# Approximate values from a learned model for possibly hypothetical materials

Ni8Al2Ta [Immm] / ML-DFT-r2SCAN / intensity reflection coefficient at 450 nm 54.4 %
CaRhIn2 [Cmcm] / ML-DFT-r2SCAN / intensity reflection coefficient at 450 nm 46.8 %
MgZnAl [Imma] / ML-DFT-r2SCAN / intensity reflection coefficient at 450 nm 82.8 %
CaLaRhGe2 [C2/m] / ML-DFT-r2SCAN / intensity reflection coefficient at 450 nm 43.8 %
Zr6Ti23 [Fm-3m] / ML-DFT-r2SCAN / intensity reflection coefficient at 450 nm 55.3 %
La4Mg3Nb2NiPd15 [P-1] / ML-DFT-r2SCAN / intensity reflection coefficient at 450 nm 51.7 %
Lu2Ni2Br [P6_3/mmc] / ML-DFT-r2SCAN / intensity reflection coefficient at 450 nm 41.9 %
Y2PtSc8 [P4/mmm] / ML-DFT-r2SCAN / intensity reflection coefficient at 450 nm 45.4 %
CrFe2Pt3 [I4/mmm] / ML-DFT-r2SCAN / intensity reflection coefficient at 450 nm 62.8 %
YLaS [Pmmn] / ML-DFT-r2SCAN / intensity reflection coefficient at 450 nm 41.7 %
Ba2AlCuPd4O12 [I4/m] / ML-DFT-r2SCAN / intensity reflection coefficient at 450 nm 27.3 %
Ca6La2In7Rh4Au [Pm-3m] / ML-DFT-r2SCAN / intensity reflection coefficient at 450 nm 50.8 %
MoAuSi [P6_3mc] / ML-DFT-r2SCAN / intensity reflection coefficient at 450 nm 49.0 %
Ca7InSi7Bi7Pt16Au [P2_1/m] / ML-DFT-r2SCAN / intensity reflection coefficient at 450 nm 47.8 %
W3Rh3Ir2 [Pmmm] / ML-DFT-r2SCAN / intensity reflection coefficient at 450 nm 63.9 %
La3Co2Ag [P4/mmm] / ML-DFT-r2SCAN / intensity reflection coefficient at 450 nm 55.1 %